Surrogate-model predictions

1. 4H-SiC (P63mc), F on C's site next to N on Si's site: ML-HSE06 hybrid DFT (remark: shallow levels aren't counted) transition level above valence band (0/-1) 2.87 eV